# Estimates from a network trained on simulations for materials that may not exist (not simulated directly)

At the ML-r2SCAN+U level, BaC4Cr4TiO15 (C2/c) shows an estimated energy gap of 0.96 eV.
At the ML-DFT (r2SCAN) level, an Y3Rh gate on amorphous SiO2 (remark: a learned potential made the glass) shows an unrelaxed W_sep of 2.99 J/m².
At the ML-r2SCAN+rVV10 level, LuPO4(100) on a Rb2Se3(010) substrate (remark: this method failed a lab check) shows an interface separation energy of 0.62 J/m².
According to ML-r2SCAN+rVV10, quasi-harmonic to first order, Ag1 Cs3 Te1 (P4/nmm) has an average linear CTE at room temperature (r2SCAN) of 29.5 ppm/K.
According to ML-DFT (r2SCAN), B and In on each other's sites in Ag2InBS4 (I-4) (charge: 0) has a site-exchange energy for two neighboring atoms of 0.85 eV.
At the ML model of a learned potential level, amorphous Si24.7Ta6.5Y1.3O67.5 shows a ρ_mass of 3.27 g/cm³.
At the ML-DFT (r2SCAN) level, the Au1 Mg2 Pt1(331) surface (Fm-3m) shows a WF of 4.05 eV.
According to ML-r2SCAN+rVV10, CuInSe2(101) on a Bi2Sn2O7(110) substrate (remark: this method failed a lab check) has an interface separation energy of 0.56 J/m².
According to ML-r2SCAN with HSE06 band edges, an Ag-on-F antisite in Ag3 F14 Zr2 (P-1) (at the defect's most favorable μ limit) (remark: further charges may be stable) has an E_form (EF at midgap) of 1.04 eV.
According to ML-hybrid DFT (HSE06), Br1 H2 O2 Y1 (P212121) has an estimated energy gap of 5.55 eV.
At the ML-r2SCAN+rVV10 level, Ba3 Se5 Si1 (Pnma) shows an electron effective mass m* of 0.99 m0.
According to ML-r2SCAN with HSE06 band edges, a substitutional Cl impurity at the O site in Mo1 O7 Si2 Te1 (P21) (remark: further charges may be stable) has a (0/−) acceptor level above the valence band of 2.42 eV.
At the ML-r2SCAN+rVV10 level, Fr4PuTcBr8Cl4 (P-1) shows an effective mass of a hole (m*h) of 8.9 m0.
According to ML-hybrid DFT (HSE06), amorphous As70Ti30 oxide (remark: a learned potential made the glass) has an estimated band gap including tail states of 4.28 eV.
According to ML-PBEsol+SOC, Ag4 Al5 Pd1 Pt2 Zr2 (Immm) has a resistivity ρ at 300 K of 32.5 micro-ohm cm.
According to ML-hybrid DFT (HSE06), the (100) surface of Ga2GeO4 (C2/m) (from the bulk band edges) has an IP of 5.86 eV.
According to ML-r2SCAN+rVV10, PbYCuS3 (Pnma) has an incompressibility of 64 GPa.
According to ML-r2SCAN, quasi-harmonic to first order, Cu2RuW (P4/nmm) has an average linear CTE at room temperature (r2SCAN) of 9.3 ppm/K.
At the ML-DFT (r2SCAN) level, the Ga1 Ge1 O3(3-2-12) surface (R-3) (from the bulk band edges) shows an IP of 7.06 eV.
At the ML-DFT (r2SCAN) level, Co1 Ga1 Ge1 Ru5 (P4/mmm) shows an incompressibility of 250 GPa.
At the ML-r2SCAN+rVV10 level, the Rb1 Sc1 Te2(10-13) surface (P-3m1) shows a surface energy of 0.44 J/m².
At the ML-DFT (r2SCAN) level, a neutral missing Pt atom in Pt1 Sn1 (P63/mmc) (Pt-rich chemical potentials) shows a ΔEf of 1.45 eV.
According to ML-HSE06+SOC, an In0.8125Al0.125Ga0.0625As/In0.8125Ga0.1875As0.6875P0.3125 heterostructure grown on InSb(001) (remark: this method failed a lab check) has a barrier height for holes going from the first layer to the second layer of -0.03 eV.
At the ML-DFT (r2SCAN) level, the Ge9 Ta1(210) surface (I-4) shows a surface energy of 0.91 J/m².